Properties predicted by machine learning for materials that may not exist (not simulated directly)

[ML-r2SCAN+U] Y3Bi5O12 (P-31m): shear modulus of elasticity = 32.2 GPa
[ML-r²SCAN] LaMg4Zn2 (Cmmm): predicted energy gap = 0.00 eV
[ML-r2SCAN+rVV10] Mg2ZnS3 (Cc): isotopically pure average lattice thermal conductivity at 300 K (r2SCAN, BTE) = 13.5 W m⁻¹ K⁻¹
[ML-r²SCAN] Pt2SnGe2 (P6_3/mmc), (10-10) surface: work function Φ = 4.49 eV